Learned estimates of DFT results for known or invented materials:

## K$_3$Li$_4$Ga$_3$Sn$_3$Ge$_4$ [No. 216]
ML-DFT-r2SCAN results
net magnetic moment μ: 0.00 μ_B/atom

## BaSrRu3 [Cmcm], neutral Sr vacancy
ML-DFT-r2SCAN results
vacancy-induced change in total magnetic moment: 0.01 μ_B

## Au$_3$P$_{14}$ [No. 14]
ML-r²SCAN shifted to the HSE06 gap results
α$_{direct}$ at λ = 589 nm: 9 per μm

## Sc4Rh2SbSe [P-6m2]
ML-DFT-r2SCAN results
elastic constant C$_{33}$: 144 GPa

## FrAg$_2$F$_3$ [No. 139]
ML-r²SCAN + SOC results
r2SCAN gap with SOC: 1.4 eV

## LaScCu2As4 [P3]
ML-DFT-r2SCAN results
absorption cross section per particle volume (C$_{abs}$/V) for a small sphere immersed in water, 700 to 1350 nm: 5.6 μm²/μm³

## Ag$_3$AuTeS [No. 199]
ML-DFT-r2SCAN results
estimated electronic band gap E$_g$ with SOC included: 0.3 eV

## NiFeO(AsO$_4$) [No. 62]
ML-r²SCAN+U results
maximum local magnetic moment: 4 μ_B